According to ML-r2SCAN meta-GGA, Ba2Pd2Zr (Fdd2) has a Poisson coefficient of 0.345.
At the ML-r2SCAN meta-GGA level, TlCaSeBr (R3m) shows a bandgap (r2SCAN, SOC not included) of 2.78 eV.